formula	space group	system	functional	remark	result
amorphous Hf76Y18Bi6 oxynitride with 85% N	-	-	ML-r²SCAN+rVV10	a learned potential made the glass	formation energy per atom -2.0 eV/atom
FrNbN2	I-42d	-	ML-r²SCAN	-	average electron effective mass 0.5 m_e
R3m MoS2(0001) on P21/c LaTaO4(001), fit 2	-	-	ML-r²SCAN+rVV10 with HSE06 band edges	-	valence band offset (MoS2 relative to LaTaO4) 1.2 eV
La8IrCu2	No. 12	-	ML-r²SCAN	-	ΔEf -0.2 eV/atom
TaW5Mo2	No. 55	-	ML-r²SCAN	-	plasma frequency 6.4 eV
orthorhombic Sb2Se3 (100) on top of tetragonal SnO2 (100), coincidence cell 2	-	-	ML-r²SCAN+rVV10 with HSE06 band edges	-	valence band offset (Sb2Se3 relative to SnO2) 2.7 eV
CdAl	P4/nmm	(001) surface	ML-r²SCAN	-	energy of oxygen adsorption with the regularized-restored SCAN (r²SCAN) functional 0.7 eV
MnCo2SnRh2O8	No. 91	-	ML-HSE06	-	estimated bandgap energy 2.4 eV
P63mc GaN(10-10) on Cmcm SrSn(010)	-	-	ML-r²SCAN+rVV10	this method failed a lab check	interface separation energy 1.4 J m-2
FeCu6Sn	No. 187	-	ML-r²SCAN	-	rigidity modulus 47 GPa
NbPd6Au2	No. 136	(110)-oriented surface	ML-r²SCAN	-	E_vac − EF 4.9 eV
Re2U3	No. 139	(101)-oriented surface	ML-r²SCAN	-	E_vac − EF 3.3 eV
Ti4Ta7Mn	P4/mmm	(001) surface	ML-r²SCAN	-	surface formation energy 2.1 J m-2
tetragonal MgF2 (100) on top of rhombohedral LiTaO3 (11-20)	-	-	ML-r²SCAN+rVV10 with HSE06 band edges	-	valence band offset (MgF2 relative to LiTaO3) -2.3 eV
6H hexagonal perovskite Ba3SrTa2O9	-	(12-30)-oriented surface	ML-r²SCAN	-	ionization energy 4.8 eV
VSn3O7F5	No. 1	-	ML-HSE06	-	electronic dielectric constant 3.0
LiInS2	No. 122	Li–In exchange defect, charge: 0	ML-r²SCAN	-	formation energy of a pair of neighbouring anti-site defects 1.2 eV
film of Cu (001) on Hf-terminated SrHfO3 (101) (orthorhombic perovskite type)	-	-	ML-r²SCAN+rVV10 with HSE06 band edges	-	barrier height ΦBn 2.5 eV
Sr12In3Bi25Sb3	No. 87	(101)-oriented surface	ML-r²SCAN+rVV10	-	surface formation energy 0.5 J m-2
GaAs0.4375Sb0.5625/In0.9375Ga0.0625P on InP(001)	-	-	ML-HSE06+SOC	this method failed a lab check	conduction band offset (In0.9375Ga0.0625P relative to GaAs0.4375Sb0.5625) -0.2 eV
Mo3Ga contact on 4H-SiC (0001)	-	-	ML-r²SCAN with HSE06 band edges	this method failed a lab check	barrier height ΦBn 1.1 eV
cubic BP (111)B on top of rhombohedral BiAlO3 (11-20)	-	-	ML-r²SCAN+rVV10 with HSE06 band edges	-	valence band offset (BP relative to BiAlO3) 2.6 eV
NiRhSe4	No. 14	-	ML-r²SCAN	-	ΔEf -0.4 eV/atom
TaCo3Se9	No. 162	-	ML-r²SCAN+D4	-	ΔEf -0.4 eV/atom